ML-DFT (r2SCAN) gives Ca solute in Mo at 500 K a free energy of segregation to grain boundaries of -1.50 eV.
ML-DFT (r2SCAN) gives Pd in Al at 550 K a free energy of segregation to grain boundaries of -0.38 eV.
ML-DFT (r2SCAN) predicts that B solute in Mo at 500 K has a free energy of segregation to grain boundaries of -2.97 eV.
ML-DFT (r2SCAN) gives Os solute in Ta at 600 K a free energy of segregation to grain boundaries of -0.37 eV.
ML-DFT (r2SCAN) predicts that Zn solute in Ni at 550 K has a free energy of segregation to grain boundaries of -0.17 eV.
ML-DFT (r2SCAN) predicts that Br in Pt at 550 K has a free energy of segregation to grain boundaries of -1.01 eV.
ML-DFT (r2SCAN) predicts that K solute in Ir at 650 K has a free energy of segregation to grain boundaries of -2.11 eV.
ML-DFT (r2SCAN) predicts that O solute in Cu at 700 K has a free energy of segregation to grain boundaries of -0.82 eV.